Mg2BeFeF9 (No. 189); ML-r²SCAN+U and HSE06; static relative permittivity 5.91
VRh/InP(100) contact; ML-r²SCAN with HSE06 band edges (remark: this method failed a lab check); n-type SBH 0.37 eV
Ge/In0.6875Ga0.3125As0.1875P0.8125 on AlP(001); ML-HSE06 + SOC (remark: this method failed a lab check); barrier height for holes going from Ge to In0.6875Ga0.3125As0.1875P0.8125 0.86 eV
Cu5ZnGe5O14(CO4) (P1); ML-r²SCAN+U; effective hole mass 12.1 m_e